{"compound": "TmN", "space_group": "Pm-3m", "method": "ML-r2SCAN+rVV10", "R(633 nm) [%]": 22.1}
{"compound": "MoPt₂Zr", "space_group": "P4/mmm, no. 123", "method": "ML-r²SCAN", "R(633 nm) [%]": 58.8}
{"compound": "Na₄Pt", "space_group": "Im3̄m, no. 229", "method": "ML-r²SCAN", "R(633 nm) [%]": 73.4}
{"compound": "YMgIr", "space_group": "P4/nmm", "method": "ML-r²SCAN", "R(633 nm) [%]": 58.6}